We used a machine-learned model to estimate what the named method would give for every value below; these are not calculations or measurements. Some random noise has been added.

The value we adopt for the surrogate r2SCAN dopant segregation energy (positive if the dopant prefers the semiconductor interior to every interface site) of a single F interstitial at the interface between IrSi (MnP type) and Si(110) (remark: an idealized interface) is -1.8 eV.
Within surrogate HSE06, the neutral-pair binding energy (positive when the pair is more stable than its separate neutral parts) for the Nb-on-Si substitution in the first coordination shell of the V_Si defect in SiGe, ordered as zinc blende (the real alloy is random) comes to 2.9 eV.
The surrogate r2SCAN segregation energy (minimum dopant energy over interface sites minus its energy within the semiconductor) for an extra C atom between lattice sites at the SiGe(110) face beneath a layer of NiSi (remark: an idealized interface) is -2.4 eV.
In the surrogate r2SCAN description of the TiN(001)/AlF3(01-12) (rhombohedral trifluoride structure) interface after the addition of F at 0.30 monolayer coverage (remark: not checked against measurements), the relaxed adhesion energy (work per area to split the interface, minimized over which surface keeps the impurity) is 1.02 J/m2.
Estimated trap binding energy (last interstitial only, all species neutral, positive if trapped) for the complex formed when one Sc atom in an interstitial position joins a monovacancy with three Sb substituted in its first shell in silicon (surrogate HSE06): 2.2 eV.
In the surrogate HSE06 description of SiGe, ordered as zinc blende (the real alloy is random) containing Hf on the Si sublattice and substitutional Ni on the Ge site as nearest neighbours (remark: all defects neutral), the defect-pair binding energy is about 1.23 eV.
The predicted total association energy (energy released when the vacancy and all dopants come together, all species neutral) for the AlB2V complex in Si (Fd-3m), using surrogate HSE06, is 2.5 eV.
For the first-neighbour pair formed by one Al atom in an interstitial position and a single Pt interstitial in germanium, the surrogate HSE06 binding energy (energy released when two neutral defects form a neutral pair) is 1.4 eV.
The surrogate r2SCAN result for the interfacial work of separation of Ag(111) bonded to Hf-ended HfB2(0001) (aluminium diboride structure) with 6.7 atoms of C per square nanometre in between (remark: not checked against measurements) is 2.4 J/m².
The surrogate HSE06 functional places the neutral-interstitial binding energy for interstitial Nb added to the vacancy-centred BeV cluster in Ge at 3.13 eV.
